Estimated by a model fitted to DFT

Calculations on Na on Si's site next to Re on Si's site in HfSiO4 (I41/amd) with estimated HSE yield a binding energy of the complex (positive if bound) for neutral defects of 5.88 eV.